compound & symmetry & system & theory & phonon thermal conductivity parallel to c [W/(m K)] \\
\hline
SnDyO$_{2}$Cl & Cmcm, no. 63 & T = 300 K & ML-r2SCAN meta-GGA & 4.2 \\